ML-DFT (r2SCAN) gives Bi2Mg6HfTe9S2 [Fm-3m, #225] an electronic permittivity of 11.6.

ML-DFT (r2SCAN) gives YC2 on Ga2AsP(001) an interface energy of -0.24 J/m².

ML-r²SCAN with HSE06 band edges gives F_O in sanmartinite (WZnO4) (in the growth regime where the defect forms most readily) (remark: further charges may be stable) a formation energy with Fermi level in mid gap of -0.73 eV.

ML-r²SCAN+rVV10 with HSE06 band edges predicts that Ca(001) on Li3PO4(010) (lithiophosphate structure) has an electron barrier of 2.29 eV.

ML-HSE06+SOC predicts that the Mg0.9375Cd0.0625Se/InSb0.1875P0.8125 heterojunction, pseudomorphic on In0.125Al0.875Sb(001) (remark: this method failed a lab check) has an electron barrier from the first layer into the second of -0.89 eV.

ML-r²SCAN+U gives CoTiS3O12 [Cc, #9] a mean electron effective mass of 8.2 m_e.

ML-r²SCAN+rVV10 predicts that TaTeI2F(01-12) surface [R-3c, #167] has a surface energy of 0.15 J/m2.

ML-DFT (r2SCAN) predicts that intermetallic CaHf2Cu2(310) surface [P4/mbm, #127] has a surface energy of 1.38 J/m2.

ML-HSE06 with spin-orbit coupling where it matters, over all directions predicts that Ca3CrN4 (calcium chromium nitride) [Pmn21, #31] has a mean electron effective mass of 2.71 m_e.

ML-hybrid DFT (HSE06) gives amorphous Te47Si46Mg7 oxynitride with 12% N (remark: a learned potential made the glass) an estimated gap with tail states of 3.32 eV.

ML-r²SCAN+rVV10 gives the (20-1) surface of TiVS4 [C2/m] a work function of 5.95 eV.

ML-hybrid DFT (HSE06) predicts that WRe6C3N [Cc] has an estimated band gap of 0.00 eV.